# Values estimated by a neural network for real and hypothetical materials

ML-r²SCAN predicts that RhScLa₂O₆ in P2₁/c has a shear modulus of 73 GPa.
ML-r²SCAN+D3 predicts that Ga₁₁Ge₁₃S₇₆ glass (remark: a learned potential made the glass) has a predicted band gap (tail states excluded) of 1.96 eV.
ML-r²SCAN predicts that a-SiO₂/a-HfO₂ (oxide layer: 75% In + 25% Ti) (remark: a learned potential made the glass; this method failed a lab check; the HfO2 is largely crystalline) has a threshold voltage shift of -0.111 V.
ML-r²SCAN predicts that the neutral V_O defect in Bi₂Sr₂O₂Se₃ in C2/m (O-rich) has a ΔE_f of 3.70 eV.
ML-r²SCAN with hybrid band edges gives amorphous In0.6Y0.4S0.91N0.39 on GaAs (remark: a learned potential made the glass; this method failed a lab check) a ΔE_c (In₀.₆Y₀.₄S₀.₉₁N₀.₃₉ relative to GaAs) of 0.13 eV.
ML-GGA-PBEsol gives ZnCaF₄ in P222₁ a formation enthalpy of -3.14 eV atom⁻¹.
ML-HSE predicts that Rb₂SbMoO₈P in Ibca has a predicted bandgap of 4.48 eV.
ML-r²SCAN predicts that the (001) surface of Li4CdOF4 in I4/mmm has a VBM depth below vacuum of 4.60 eV.